Crystal; Space group; Theory; Elastic constant (C13) [GPa]
Ag₆In₂MgCa₇; P2/m; ML-r²SCAN; 28
Ga₂HgP₂; P1; ML-r²SCAN; 26
Ga₆Mg₂Sc; P6/mmm; ML-r²SCAN; 45
SnAuTi₄P₂; P-6m2; ML-r²SCAN; 97
AlPd₂MgY₄; R-3m; ML-r²SCAN; 49
Fe₇MnBi₄BaK₃O₂₀; Pmm2; ML-r²SCAN; 61
AlBeSiAs₃; C2; ML-r2SCAN+rVV10; 41
HfSc₂Li₂S₆; P4₂/m; ML-r²SCAN; 31
NbLiCs₂O₄; Fddd; ML-r2SCAN+rVV10; 22
NaLaP2O7; P21; ML-r²SCAN; 43
CdBi₂K₄Cl₁₂; R-3; ML-r2SCAN+rVV10; 14
La4Rh4Cu; I4/mmm; ML-r²SCAN; 70
Mg8Pd2Au; Immm; ML-r²SCAN; 48
Ti₂Te; P4/nmm; ML-r²SCAN; 25
ZrMg4Ni5; P4/mmm; ML-r²SCAN; 91
Ca₅MgAs₄; C2/m; ML-r2SCAN+rVV10; 22
Pt6InGa; P4/mmm; ML-r²SCAN; 194
Al₉MnLa₂; P-31m; ML-r²SCAN; 43
Zn₁₂Rh₄Ca₃; P6₃/mmc; ML-r²SCAN; 63
AlTi₃; Cmcm; ML-r²SCAN; 69
ZnNb; Cmcm; ML-r²SCAN; 109
TiTa6Nb5; Immm; ML-r²SCAN; 147
AlZrLiC₂; P2/m; ML-r²SCAN; 57
Be₂AcSmO₅; C2; ML-r²SCAN; 101